ML estimates (not first-principles results).

C₄H₅As₉Zn (P2₁/c) was studied in ML-r2SCAN+rVV10, where its average speed of sound equals 1.9 km/s.